| Compound | Space group | System | Method | Remark | Result |
|---|---|---|---|---|---|
| monoclinic Sr<sub>10</sub>Gd<sub>3</sub>Mn<sub>2</sub>Mo<sub>5</sub>O<sub>30</sub> | P2<sub>1</sub>/c, No. 14 | (1 0 2) slab, from the bulk band edges | ML-r²SCAN+U | - | ionization potential (IP) 3.9 eV |
| rhombohedral YOF (0001)/orthorhombic Sb<sub>2</sub>S<sub>3</sub> (100) | - | - | ML-r²SCAN+rVV10 with HSE06 band edges | - | band offset VBM(YOF) − VBM(Sb<sub>2</sub>S<sub>3</sub>) -1.8 eV |
| orthorhombic MnPdPt<sub>2</sub>O<sub>6</sub> | Cmmm, No. 65 | - | ML-r²SCAN+U | - | electron band mass 2.5 m₀ |
| HfSiO<sub>4</sub>–Zr<sub>3</sub>Ni interface | - | - | ML-DFT-r2SCAN | a learned potential made the glass; this method failed a lab check | eWF 3.9 eV |
| Li impurity in Ir at T = 600 K | - | - | ML-DFT-r2SCAN | - | grain-boundary segregation free energy ΔG<sub>seg</sub> -0.4 eV |
| LaAl<sub>x</sub>Ga<sub>1−x</sub>O<sub>3</sub> (x = 0.75)/K<sub>0.5</sub>Ag<sub>0.5</sub>Nb<sub>0.25</sub>Sb<sub>0.75</sub>O<sub>3</sub>, (001) orientation, at the in-plane lattice constant of SrTiO<sub>3</sub> | - | - | an ML model of a dielectric-dependent hybrid with spin–orbit coupling | this method failed a lab check | band offset VBM(LaAl<sub>0.75</sub>Ga<sub>0.25</sub>O<sub>3</sub>) − VBM(K<sub>0.5</sub>Ag<sub>0.5</sub>Nb<sub>0.25</sub>Sb<sub>0.75</sub>O<sub>3</sub>) -0.2 eV |
| Ac2Ti4O11 | C2/c | (001) surface | ML-DFT-r2SCAN | - | specific surface energy 0.9 J/m^2 |
| Sc3Ba2Co | Cmmm | - | ML-DFT-r2SCAN | - | ΔE<sub>f</sub> 0.1 eV per atom |
| orthorhombic Bi<sub>2</sub>RuNF<sub>15</sub> | Pbcm, No. 57 | - | ML-GW (G0W0 from r²SCAN) | - | predicted band-gap energy 4.3 eV |
| Th7Hf3O20 | P-1 | (010) surface | ML-DFT-r2SCAN | - | specific surface energy 1.2 J/m^2 |
| Al2In9GaO18 | R-3 | - | ML-DFT-r2SCAN | - | κ<sub>L</sub> (avg., isotopically pure, 300 K, r2SCAN-BTE) 9 W/mK |
| Cs10Ga11WBr7 | R-3c, no. 167 | - | ML-DFT-r2SCAN | - | electron band mass 1.5 m₀ |
| LiGeBO4 | I-4 | Mg on Li's site, in the growth that favours it most | ML-r²SCAN with HSE06 band edges | further charges may be stable | energy of defect formation with the Fermi level at the gap centre 0.3 eV |
| orthorhombic Ba<sub>2</sub>Ag<sub>4</sub>Sr<sub>5</sub> | Immm, No. 71 | - | ML-DFT-r2SCAN | - | intraband plasma frequency 2.4 eV |
| Si–B–Al–O–N glass (27.3 at.% Si, 5.8 at.% B, 2.9 at.% Al, 57 at.% O and 7 at.% N) | - | - | ML-DFT-r2SCAN | a learned potential made the glass | static relative permittivity ε<sub>r</sub> 4.2 |
| monoclinic Zr<sub>2</sub>TiSe<sub>6</sub> | C2/m, No. 12 | - | ML-r²SCAN+rVV10 | - | K<sub>0</sub> 33 GPa |
| monolayer SnS2 on Re(0001) | - | - | ML-r²SCAN+rVV10 | - | unrelaxed separation energy per unit area 6.5 J/m^2 |
| 1L-PtS<sub>2</sub> in contact with CoSi<sub>2</sub> (111) | - | - | ML-r²SCAN+rVV10 with HSE06 band edges | this method failed a lab check | Schottky barrier to the conduction band 1.0 eV |
| 1L-MoSSe (Se side down) in contact with Sn (101) | - | - | ML-r²SCAN+rVV10 with HSE06 band edges | this method failed a lab check | Schottky barrier to the conduction band 0.9 eV |
| monoclinic C<sub>7</sub>H<sub>8</sub>S | P2<sub>1</sub>/c, No. 14 | (1 0 1) slab | ML-DFT-r2SCAN | - | specific surface energy 0.0 J/m^2 |
| tetragonal WOBr<sub>4</sub> | I4, No. 79 | - | ML-DFT-r2SCAN | - | κ<sub>L</sub> (avg., isotopically pure, 300 K, r2SCAN-BTE) 2.0 W/mK |
| Zr<sub>x</sub>Hf<sub>1−x</sub>O<sub>2</sub> (x = 0.6)/GaAs interface | - | - | ML-r²SCAN with hybrid band edges | a learned potential made the glass; this method failed a lab check | band offset CBM(Zr<sub>0.6</sub>Hf<sub>0.4</sub>O<sub>2</sub>) − CBM(GaAs) 1.7 eV |
| Rh(111) on MgTiO3(0001) (ilmenite structure) | - | - | ML-r²SCAN+rVV10 | this method failed a lab check | work of interfacial separation per unit area 1.0 J/m^2 |
| trigonal RaSrAc<sub>2</sub>CO<sub>7</sub> | P3m1, No. 156 | - | ML-r²SCAN+rVV10 | - | K<sub>0</sub> 97 GPa |